{"compound": "La2O5Zr", "space_group": "No. 2", "method": "ML-r²SCAN", "estimated smallest direct band-gap energy Eg,dir [eV]": 4.20}
{"compound": "AlGeNaO4", "space_group": "No. 82", "system": "at a temperature of 300 K", "method": "ML-r²SCAN", "frequency at 50% cumulative lattice thermal conductivity [cm^-1]": 61.1}
{"compound": "film of trigonal TiS2 (0001) on cubic LaAlO3 (110)", "method": "ML-r2SCAN+rVV10", "shortest nearest-neighbor distance across the interface [Å]": 2.80}
{"compound": "RbSb2", "space_group": "C2/m", "method": "ML-r2SCAN+rVV10", "F_vib including zero-point energy at 298 K [meV atom⁻¹]": -79}
{"compound": "AgNiZn", "space_group": "No. 216", "method": "ML-r²SCAN", "imaginary dielectric function ε2 (interband only) at 0.75 eV": 24.8}
{"compound": "NMo2Al2", "space_group": "I4/mmm", "method": "ML-r²SCAN", "abs. cross section per particle volume (small sphere in water, 700–1350 nm) [μm²/μm³]": 5.17}
{"compound": "Ca3Zn6In3Cu16Au5", "space_group": "R3", "method": "ML-r²SCAN", "imaginary dielectric function ε2 (interband only) at 5 eV": 4.85}
{"compound": "Cl6K2LiY", "space_group": "No. 225", "method": "ML-r2SCAN + spin-orbit coupling", "spin-splitting coefficient αVB [eV Å]": 0.0000}